Crystal  Space group  Method  Valence-band density-of-states effective mass [m0]
CuMg2TeO6  P1  ML-r2SCAN+U  8.6
K3Ba4Ca2Ag3O18  Pmmn  ML-r2SCAN  6.0
In3Tl2Mn3H2F15  Pm-3m  ML-r2SCAN+U+rVV10  10.6
ThCe2Ba3As6  P1  ML-r2SCAN+rVV10  2.75
C4H4BaO6  P21/c  ML-r2SCAN+rVV10  8.8
Na4Ru2OBr10  I4/mmm  ML-r2SCAN+rVV10  4.5
Sn2TeI2  R-3m  ML-r2SCAN+rVV10  0.48
lead diselenide  Pa-3  ML-r2SCAN+rVV10  0.50
AlMgLa3S7  P63  ML-r2SCAN  2.20
K2CoI4  Pnma  ML-r2SCAN+U+rVV10  4.1
AgPdGaF6  P42nm  ML-r2SCAN  18.3
Mo2MgRbCsSe6  Pnma  ML-r2SCAN+rVV10  3.09
Cs4HF3  Pm-3m  ML-r2SCAN+rVV10  2.13
AlNd2Rb2Cs4F15  P21  ML-r2SCAN  21.1
C12H12BrIO2  P-1  ML-r2SCAN+rVV10  7.5
TaNiAsO6  P-31c  ML-r2SCAN+U  9.0
LiAl2Ge5SClO16  I-42m  ML-r2SCAN  11.2
CaNaScSe3  Cmcm  ML-r2SCAN  1.00
FeIn3F6  Fmmm  ML-r2SCAN  2.85
ZnCa3ON2  P4/mmm  ML-r2SCAN  1.62
rubidium orthophosphate  Pnma  ML-r2SCAN  11.8
Bi3AmCa3H2O11F  P1  ML-r2SCAN  5.6
Fe2AlFr3C6O18  R-3  ML-r2SCAN+U  13.0
InMnBa2S5  Cmc21  ML-r2SCAN+rVV10  4.8